rhombohedral INSr2 [#166], (11-20) face, from the bulk band edges / ML-r2SCAN / E_vac − E_VBM 3.40 eV
amorphous La0.64Si0.36O1.53N0.1 / ML-r2SCAN+rVV10 (remark: a learned potential made the glass) / ρ 5.26 g cm⁻³
bcc Be, dilute solid solution of calcium / ML-r2SCAN / dissolution energy from the elemental solute 3.68 eV
trigonal Se5SnZr2 [#156], (0001) face / ML-r2SCAN+rVV10 / work function φ 5.26 eV
triclinic AgAu3Cs9LaSe8 [#1] / ML-r2SCAN / average LTC at 300 K excluding isotope scattering, from r2SCAN Boltzmann transport calculations 0.277 W m⁻¹ K⁻¹
orthorhombic HfIn3Rh2Ta4 [#36] / ML-r2SCAN / B0 158 GPa
monoclinic Ba4Mg2SSe10Ta7 [#10], (110) face / ML-r2SCAN+rVV10 / work function φ 3.02 eV
InGaAs2 channel with an amorphous Zn0.6Ho0.4O1.2 dielectric / ML-r2SCAN with hybrid band edges (remark: a learned potential made the glass; this method failed a lab check; 4f levels left out) / barrier height for electrons going from InGaAs2 to Zn0.6Ho0.4O1.2 1.27 eV
monoclinic AgAlBaP2 [#12] / ML-HSE06 / estimated VBM–CBM gap 0.93 eV
orthorhombic Mo3Na7O13 [#36] / ML-r2SCAN+U / heat of formation -2.05 eV/atom
amorphous Si0.46Sr0.44Mg0.1O1.15N0.2 / ML-r2SCAN (remark: a learned potential made the glass) / ΔE_form -2.84 eV/atom
tetragonal Ga2NbSi4Ti [#99] / ML-r2SCAN / shear modulus G 112 GPa
hexagonal ordered Sr0.5Ca0.5P [#189], S_P center / ML-r2SCAN+rVV10 with HSE06 band edges (remark: further charges may be stable) / donor level (1+/0) above Ev 0.14 eV
rhombohedral As4CdGa4Se [#160], N_Se center, defect formation energy minimized over growth conditions / ML-r2SCAN with HSE06 band edges (remark: further charges may be stable) / energy of defect formation with the Fermi level at the gap centre 1.57 eV
tetragonal IrLa5Ru2 [#140], (103) face / ML-r2SCAN / work function φ 2.56 eV
Y0.5Bi0.5Al0.25In0.75O3/KNbO3 interface, strained to KSbO3 (001) / an ML model of a dielectric-dependent hybrid+SOC (remark: this method failed a lab check) / barrier height for electrons going from Y0.5Bi0.5Al0.25In0.75O3 to KNbO3 -1.98 eV
monoclinic AgBr4CoNa [#11] / ML-HSE06 / estimated VBM–CBM gap 3.62 eV
Zn0.625Mg0.375S0.9375Te0.0625/In0.5Ga0.5As0.25P0.75 on GaAs(110) / ML-HSE06+SOC (remark: this method failed a lab check) / barrier height for holes going from Zn0.625Mg0.375S0.9375Te0.0625 to In0.5Ga0.5As0.25P0.75 -1.12 eV
orthorhombic LaNiTe [#62], (101) face / an ML model of the study of adsorption in HSE06 (starting from r2SCAN+rVV10's structures) / CO adsorption energy (HSE06) -2.03 eV
Sc2AcO [P4/nmm] / ML-r2SCAN / B0 63 GPa
trigonal Co3Fe8Ru3Ti4 [#157] / ML-r2SCAN / estimated VBM–CBM gap 0.00 eV
tetragonal NbO6ScTa [#102] / ML-HSE06 / estimated VBM–CBM gap 1.58 eV
Cs4RbMnO2Se [P-1] / ML-r2SCAN+rVV10 / electron effective mass 0.63 m₀
monoclinic CuGaMo2O8 [#15] / ML-DD-r2SCANH with spin-orbit coupling / estimated VBM–CBM gap 1.23 eV
trigonal Co18Cr17GeO36 [#156] / ML-HSE06 / estimated VBM–CBM gap 1.72 eV
amorphous HfO2-Al2O3-Y2O3-La2O3 (molar ratio 71.8:14.7:8.3:5.1) / ML-r2SCAN (remark: a learned potential made the glass) / static relative permittivity 17.5
P4/nmm PrOCl(001) on P-4m2 AlGaAs2(001) [zincblende (100)] / ML-r2SCAN+rVV10 (remark: this method failed a lab check) / work of separation 0.45 J/m2
antifluorite K2Te, F_Te center / ML-DD-RSH-CAM (remark: further charges may be stable) / donor level (1+/0) above Ev 2.99 eV
monoclinic GaGeTa3 [#8] / ML-r2SCAN / shear modulus G 106 GPa
monoclinic Ca2Ni3Te2 [#12] / ML-r2SCAN / B0 58 GPa
amorphous Al2O3 covered by crystalline SiPd, with 4.5 O/nm² at the interface / ML-r2SCAN (remark: a learned potential made the glass) / unrelaxed W_sep 2.64 J/m2
TiAl(101) coating on ZnAl2O4(001) / ML-r2SCAN+rVV10 with HSE06 band edges / n-type barrier height 1.87 eV